# Machine-learning estimates (not calculations)

ML-r2SCAN with HSE06 band edges run on trigonal SrGeTeO6 (space group P312, trigonal), copper in an interstitial position, in the growth that favours it most (remark: further charges may be stable) finished: defect formation energy at mid-gap = 1.44 eV
ML-r²SCAN run on YIrB4 (space group Pbam), (120) surface finished: WF = 4.09 eV